Estimated by a model fitted to DFT

Calculations on Fm-3m CdF2(110) on Pnma GeSe(001) with estimated r2SCAN+rVV10 yield a work of separation of 0.41 J/m².
Calculations on Sn(101) on top of Ti₃Al(101̄0) with estimated r2SCAN+rVV10 yield a work of separation of 2.92 J/m².